{"compound": "triclinic Hg2Ti2UIO7", "space_group": "P-1", "method": "ML-DFT (r2SCAN)", "mean electron effective mass [m_e]": 2.68}
{"compound": "monoclinic Ba9As6Os3Br12O28", "space_group": "Pc", "method": "ML-r2SCAN+rVV10", "mean electron effective mass [m_e]": 11.0}
{"compound": "cubic Ga3Tl2La3O12", "space_group": "Ia-3d", "method": "ML-DFT (r2SCAN)", "mean electron effective mass [m_e]": 0.38}
{"compound": "tetragonal PuCs2I5Cl", "space_group": "I4mm", "method": "ML-r2SCAN+rVV10", "mean electron effective mass [m_e]": 10.4}